{"compound": "LaFeCu2O2Te2", "space_group": "P4mm", "method": "ML-DFT (r2SCAN)", "low-frequency dielectric constant": 27.8}
{"compound": "CdS2O7", "space_group": "P21/c", "method": "ML-DFT (r2SCAN)", "hole effective mass [m0]": 9.8}
{"compound": "interface between AuBe and a-HfSiO4", "method": "ML-DFT (r2SCAN)", "remark": "a learned potential made the glass; this method failed a lab check", "effective gate work function φm,eff [eV]": 4.19}
{"compound": "CuRuTaO6", "space_group": "Pc, no. 7", "method": "ML-r2SCAN+U", "ΔHf [eV atom⁻¹]": -1.81}